Machine-learning estimates, not calculations

crystal & functional & remark & work of separation [J m⁻²] \\
\hline
Fd-3m LiGa(100) on P63/mmc V2GaC(0001) & ML-predicted r2SCAN+rVV10 & - & 2.89 \\
I4/mmm SrGa4(103) on Pm-3m Na3OCl(110) & ML-predicted r2SCAN+rVV10 & this method failed a lab check: work of separation & 0.74 \\